Estimated by a model fitted to DFT

Within ML-predicted r2SCAN, interstitial Ru with charge +3 in SiC [P63mc] (4H) is found to have a migration energy of 2.87 eV.
Within ML-estimated r2SCAN, Si_Zn–V_Zn pair in the -2 charge state in ZnO (wurtzite) is found to have a migration barrier of 1.92 eV.
Within ML-predicted r2SCAN, Fe migration by the interstitial mechanism in Ge [Fd-3m] (diamond-cubic, charge +2) is found to have a migration barrier of 0.49 eV.
Within estimated r2SCAN, Pt(C) diffusing via V(C) in rock-salt TiC is found to have a hopping barrier for long-range diffusion of 4.56 eV.
Within estimated r2SCAN, interstitial Ti atoms carrying total charge +1 in C [Fd-3m] (diamond-cubic) is found to have a rate-limiting migration barrier of 1.9 eV.
Within estimated HSE06, interstitially diffusing N in charge state +1 in Al2O3 [R-3c] (corundum) is found to have a diffusion barrier of 2.34 eV.
Within ML-estimated r2SCAN, Cl(i)^-1 in bulk 2H-WS2 is found to have an energy barrier for diffusion (excluding formation) of 0.77 eV.
Re migration by the interstitial mechanism in ZnTe [F-43m] (zinc-blende, charge +2) was studied in ML-predicted r2SCAN, where its diffusion barrier equals 1.19 eV.